Estimated by a model fitted to DFT

P-3m1 CaMg2As2(0001) on P63/mmc Li3P(0001) / ML-estimated r2SCAN+rVV10 / work of separation 1.46 J/m²
Fd-3m LuRh₂ (110) deposited on P4₂/mnm V₈N (100) / ML-estimated r2SCAN+rVV10 / work of separation 5.21 J/m²
P-3m1 HfSe₂ (0001) deposited on I4₁/amd ScPO₄ (100) / ML-estimated r2SCAN+rVV10 / work of separation 0.23 J/m²
P4₂/mnm Ti₂N (210) deposited on P6₃/mmc MoTe₂ (0001) / ML-estimated r2SCAN+rVV10 (remark: this method failed a lab check: work of separation) / work of separation 1.51 J/m²
Cmme Pb₂OClF (001) deposited on I-42m Cu₂ZnGeSe₄ (101) / ML-estimated r2SCAN+rVV10 / work of separation 0.84 J/m²
Al (111)/Mo-terminated Mo₂B (001) interface / ML-estimated r2SCAN+rVV10 (remark: this method has passed no lab check, and failed one on pairs that react) / work of separation 4.16 J/m²
C2/m TaTe₂ (20-1) deposited on F-43m InSb (110) / ML-estimated r2SCAN+rVV10 (remark: this method failed a lab check: work of separation) / work of separation 0.29 J/m²
Ga (010)/Ti₂N (101) interface / ML-estimated r2SCAN+rVV10 (remark: this method has passed no lab check, and failed one on pairs that react) / work of separation 2.64 J/m²